{"formula": "monoclinic scandium vanadate", "sg": "Cm", "case": "scandium–vanadium anti-site defect pair, charge: 0", "xc": "ML-DFT (r2SCAN)", "energy required to interchange two atoms on nearby lattice sites [eV]": 1.91}
{"formula": "Ba4InBi", "sg": "C2/c", "case": "Bi and Ba on each other's sites, charge: 0", "xc": "ML-r2SCAN+rVV10", "energy required to interchange two atoms on nearby lattice sites [eV]": 2.94}
{"formula": "orthorhombic magnesium metavanadate", "sg": "Pbcn", "case": "magnesium–vanadium anti-site defect pair, charge: 0", "xc": "ML-DFT (r2SCAN)", "energy required to interchange two atoms on nearby lattice sites [eV]": 1.85}
{"formula": "tetragonal BeCaO2", "sg": "P4/mmm", "case": "calcium–beryllium anti-site defect pair, charge: 0", "xc": "ML-DFT (r2SCAN)", "energy required to interchange two atoms on nearby lattice sites [eV]": 3.22}